These calculated values have been blurred a little, so none is exact.

In the approximate r2SCAN+rVV10 with HSE06 band edges description of 1L-BiOBr/1L-Bi2Te3, the CBO (BiOBr relative to Bi2Te3) is about 0.50 eV.
For a system consisting of 1L-ZrSe2/1L-WTeS, the approximate r2SCAN+rVV10 with HSE06 band edges CBO (ZrSe2 relative to WTeS) is -0.49 eV.
For InOBr on GaS, approximate r2SCAN+rVV10 with HSE06 band edges gives the CBO (InOBr relative to GaS) as -1.2 eV.
For the CBO (GaS relative to phosphorene) of GaS on phosphorene, approximate r2SCAN+rVV10 with HSE06 band edges yields about -0.07 eV.
The approximate r2SCAN+rVV10 with HSE06 band edges value of the CBO (GeI2 relative to PdS2) for 1L-GeI2/1L-PdS2 is about 0.6 eV.
Question: For 1L-Mo0.5W0.5S2/1L-WSi2N4, what is the CBO (Mo0.5W0.5S2 relative to WSi2N4) in approximate r2SCAN+rVV10 with HSE06 band edges? Answer: about -0.70 eV.
